Learned estimates of DFT results for real and hypothetical materials:

## La₃AgN (No. 63)
ML-r2SCAN+rVV10 results
reflectance at a wavelength of 650 nm: 60 %

## Y₂Ni₂Ga (No. 15)
ML-r²SCAN results
reflectance at a wavelength of 650 nm: 58 %

## Ti₃Ni₃Cu₂Si (No. 189)
ML-r²SCAN results
reflectance at a wavelength of 650 nm: 54 %

## Sc₅PtRh₄ (No. 123)
ML-r²SCAN results
reflectance at a wavelength of 650 nm: 61 %

## Sc₄Pd₂VZn (No. 166)
ML-r²SCAN results
reflectance at a wavelength of 650 nm: 50 %

## NdMnCo (No. 189)
ML-r²SCAN results
reflectance at a wavelength of 650 nm: 58 %

## Pr₄Sc₃Cr₃Sn₃B₁₀N₃ (No. 216)
ML-r²SCAN results
reflectance at a wavelength of 650 nm: 46 %

## Ba₄CaMg₂ (No. 166)
ML-r²SCAN results
reflectance at a wavelength of 650 nm: 56 %